Fe3Al2Si4(010)/InF3(0001) stack / ML-r²SCAN+rVV10 (remark: this method failed a lab check) / work of separation: 2.28 J/m²